# Properties predicted by machine learning for materials that may not exist

Calculations on TiCo2Ga2 (space group Pmmn) with ML-r2SCAN meta-GGA yield an ε″ (interband, 1.5 eV) of 25.9.
Calculations on GaU$_{4}$PSe$_{2}$ (space group I4mm, tetragonal) with ML-r2SCAN meta-GGA yield an ε″ (interband, 1.5 eV) of 16.7.
With ML-r2SCAN meta-GGA, we obtain for Zn$_{6}$Au$_{5}$Pt (space group P1, triclinic) an ε″ (interband, 1.5 eV) of 13.1.
Calculations on Rh$_{2}$RuCo$_{6}$Ga$_{3}$C$_{3}$ (space group P1, triclinic) with ML-r2SCAN meta-GGA yield an ε″ (interband, 1.5 eV) of 28.8.